props['CaMn₂Ni₂P₂O₂']['ML-estimated Debye temperature'] = '333 K'